Estimated by a model fitted to DFT

At the estimated HSE06 level, the (W_{Hf} + Nb_{Hf}) complex in monoclinic HfO₂ shows an association energy (energy released on pairing) for (Nb_{Hf}-W_{Hf})²⁻ from Nb_{Hf}¹⁻ + W_{Hf}¹⁻ of -0.12 eV. At the ML-estimated HSE06 level, the (Liᵢ + Mg_{Sr}) complex in tetragonal TiSrO₃ shows an association energy (energy released on pairing) for (Mg_{Sr}-Liᵢ)¹⁺ from Mg_{Sr}⁰ + Liᵢ¹⁺ of 0.2 eV. At the surrogate HSE06 level, the (Beᵢ + V_{Al}) complex in 2H-AlN shows an association energy (energy released on pairing) for (V_{Al}-Beᵢ)²⁺ from V_{Al}⁰ + Beᵢ²⁺ of 2.14 eV. According to ML-predicted HSE06, Ge on Ga's site next to interstitial Cl in zinc-blende GaSb (F-43m) has an association energy (energy released on pairing) for E_F at midgap of 0.35 eV. At the surrogate HSE06 level, the (Si_{Zr} + I_{O}) complex in baddeleyite (ZrO₂) shows an association energy (energy released on pairing) for neutral pair from neutral constituents of 1.64 eV. At the surrogate HSE06 level, the (Ti_{Hf} + B_{Zr}) complex in ordered Hf₀.₅Zr₀.₅O₂ (Pc) (ordered mixed crystal) shows an association energy (energy released on pairing) for neutral pair from neutral constituents of 0.32 eV. At the ML-estimated HSE06 level, the (Sn_{Zn} + Mn_{Zn}) complex in zinc-blende ZnSe shows an association energy (energy released on pairing) for (Mn_{Zn}-Sn_{Zn})¹⁺ from Mn_{Zn}⁰ + Sn_{Zn}¹⁺ of 0.64 eV. According to ML-estimated HSE06, the (Liᵢ + Sn_{Si}) complex in beta-Si₃N₄ (P6₃/m) has an association energy (energy released on pairing) for neutral pair from neutral constituents of 1.04 eV. According to ML-estimated HSE06, the (Sr_{Al} + Se_{O}) complex in alpha-Al₂O₃ (R3̄c) has an association energy (energy released on pairing) for (Se_{O}-Sr_{Al})⁰ from Se_{O}¹⁺ + Sr_{Al}¹⁻ of 1.17 eV. According to surrogate HSE06, the (Kᵢ + Li_{Si}) complex in zircon-type ZrSiO₄ has an association energy (energy released on pairing) for neutral pair from neutral constituents of 6.13 eV. According to ML-predicted HSE06, interstitial Cl next to interstitial Cr in beta-Ga2O3 (C2/m) has an association energy (energy released on pairing) for (Clᵢ-Crᵢ)⁴⁺ from Clᵢ¹⁺ + Crᵢ³⁺ of -0.77 eV. At the estimated HSE06 level, the (Feᵢ + Si_{Sn}) complex in rutile SnO₂ shows an association energy (energy released on pairing) for E_F at the CBM of 0.55 eV. At the surrogate HSE06 level, the (Liᵢ + Sb_{Si}) complex in c-Si shows an association energy (energy released on pairing) for (Sb_{Si}-Liᵢ)²⁺ from Sb_{Si}¹⁺ + Liᵢ¹⁺ of -0.4 eV. According to ML-HSE06, O on As's site next to Sc on Ga's site in zinc-blende GaAs (F-43m) has an association energy (energy released on pairing) for (O_{As}-Sc_{Ga})¹⁺ from O_{As}¹⁺ + Sc_{Ga}⁰ of 0.75 eV. At the ML-estimated HSE06 level, Sc on In's site next to interstitial In in zinc-blende InP (F-43m) shows an association energy (energy released on pairing) for neutral pair from neutral constituents of 0.31 eV. According to ML-predicted HSE06, the (Beᵢ + Sc_{B}) complex in zinc-blende BN has an association energy (energy released on pairing) for (Sc_{B}-Beᵢ)¹⁺ from Sc_{B}⁰ + Beᵢ¹⁺ of 0.74 eV. According to surrogate HSE06, Ba on Zn's site next to N on O's site in wurtzite ZnO (P63mc) has an association energy (energy released on pairing) for (Ba_{Zn}-N_{O})¹⁻ from Ba_{Zn}⁰ + N_{O}¹⁻ of -0.3 eV. According to ML-predicted HSE06, a vacancy of Ca next to interstitial K in CaF2 (Fm-3m) has an association energy (energy released on pairing) for (V_{Ca}-Kᵢ)¹⁻ from V_{Ca}²⁻ + Kᵢ¹⁺ of 2.11 eV. According to estimated HSE06, C on O's site next to Zn on Be's site in wurtzite BeO (P63mc) has an association energy (energy released on pairing) for (C_{O}-Zn_{Be})²⁻ from C_{O}²⁻ + Zn_{Be}⁰ of 0.93 eV. At the ML-estimated HSE06 level, vanadium (V, which isn't a vacancy) on Ge's site next to interstitial H in diamond-cubic Ge (Fd-3m) shows an association energy (energy released on pairing) for E_F at the VBM of 0.39 eV. According to surrogate HSE06, the (W_{Al} + Hf_{Al}) complex in rhombohedral AlLaO₃ (R3̄c) has an association energy (energy released on pairing) for neutral pair from neutral constituents of 0.69 eV. According to estimated HSE06, the (Cᵢ + Cl_{O}) complex in cubic Sc₂O₃ (Ia3̄) has an association energy (energy released on pairing) for (Cl_{O}-Cᵢ)¹⁻ from Cl_{O}¹⁺ + Cᵢ²⁻ of 1.1 eV. At the ML-HSE06 level, Ti on Sn's site next to interstitial F in alpha-SnO (P4/nmm) shows an association energy (energy released on pairing) for (Ti_{Sn}-Fᵢ)¹⁺ from Ti_{Sn}⁰ + Fᵢ¹⁺ of 0.28 eV. At the ML-estimated HSE06 level, the (V_{N} + Ta_{Si}) complex in Si₂N₂O (Cmc2₁) shows an association energy (energy released on pairing) for (Ta_{Si}-V_{N})¹⁺ from Ta_{Si}¹⁺ + V_{N}⁰ of 1.5 eV. According to ML-predicted HSE06, the (Y_{Mg} + C_{Mg}) complex in MgO (Fm3̄m) has an association energy (energy released on pairing) for (C_{Mg}-Y_{Mg})⁰ from C_{Mg}¹⁻ + Y_{Mg}¹⁺ of 1.18 eV. According to ML-HSE06, F on C's site next to interstitial Li in 4H-SiC (P63mc) has an association energy (energy released on pairing) for (F_{C}-Liᵢ)⁰ from F_{C}¹⁻ + Liᵢ¹⁺ of 2.2 eV. At the estimated HSE06 level, the (Se_{N} + Li_{Ga}) complex in wurtzite GaN shows an association energy (energy released on pairing) for (Li_{Ga}-Se_{N})⁰ from Li_{Ga}¹⁻ + Se_{N}¹⁺ of 1.43 eV. According to surrogate HSE06, Zn on Y's site next to interstitial Na in cubic Y2O3 (Ia-3) has an association energy (energy released on pairing) for (Zn_{Y}-Naᵢ)²⁺ from Zn_{Y}¹⁺ + Naᵢ¹⁺ of 0.38 eV. According to ML-predicted HSE06, the (Mg_{Ge} + Ga_{Ge}) complex in alpha-quartz GeO₂ has an association energy (energy released on pairing) for (Ga_{Ge}-Mg_{Ge})¹⁺ from Ga_{Ge}⁰ + Mg_{Ge}¹⁺ of 1.73 eV. At the surrogate HSE06 level, the (Niᵢ + Be_{W}) complex in 2H-WS₂ shows an association energy (energy released on pairing) for E_F at the VBM of 0.81 eV. According to ML-estimated HSE06, the (V_{O} + As_{Zn}) complex in ZnGaInO₄ (P2/m) (ordered mixed crystal) has an association energy (energy released on pairing) for (As_{Zn}-V_{O})¹⁺ from As_{Zn}¹⁺ + V_{O}⁰ of 0.71 eV. According to ML-HSE06, the (Nᵢ + C_{O}) complex in A-type La₂O₃ has an association energy (energy released on pairing) for E_F at the CBM of 0.03 eV.